Calculated results with some random noise added

We ran approximate r2SCAN on the Hf_Ge-V_Ge pair, q = -4 in GeO2 (space group P42/mnm) (rutile) and found that its activation energy for migration (along [1 1 0]) is 3.44 eV.